# Estimates from a network trained on simulations

With ML-r2SCAN, we obtain for TaNi14Mg [Amm2, no. 38] a Drude plasma energy ħΩ_p of 3.01 eV. Calculations on ScAu4Mn5 [P4/mmm] with ML-r2SCAN yield a Drude plasma energy ħΩ_p of 4.32 eV.